Estimates, from a fitted model

Using O0.25C19.75H14N2? Its ML-estimated energy gap is 2.5 eV.
In contrast, RhSe4P has an ML-estimated band-gap energy of 1.6 eV.
Thanks — so BaSr4Pr2O8 has an ML-estimated refractive index n of 1.97, right?
Working with Cr1.475Cu1.475SbSe4? Remember its ML-estimated energy gap is 0.71 electron-volts.
Regarding BeBi2S4, its ML-estimated rigidity is 16 GPa.
The ML-estimated static dielectric constant of La2MnCuO6 is 20.1 (room temperature).
Furthermore, CsLaSnS4 exhibits an ML-estimated forbidden gap of 2.99 electron volts.
Lab notebook, p. 12: SrZn(SiO3)2 (C2/c), ML-estimated compression modulus = 101 GPa
In what follows, the ML-estimated thermal conductivity of Na2Nb2CrMoO12 is taken as 0.0182 W/(cm K).
Take the ML-estimated fundamental gap of Y2MgMnO6 to be 2.43 eV.
The room-temperature ML-estimated bulk modulus in YHS2 is 31.8 GPa.
Typical value at room temperature, ML-estimated enthalpy of formation of cobalt dinitride (CoN2): 0.46 eV/atom
The reference value for the ML-estimated index n of Na4V2O7 is 1.7.
Datasheet — LiAg3(AuO3)2
ML-estimated compression modulus ........ 74 gigapascals
PrTc2 -> ML-estimated heat of formation: -0.11 eV/at.
The room-temperature ML-estimated highest zone-centre phonon frequency of Sn0.2K0.8Ni2P2 is 418 wavenumbers.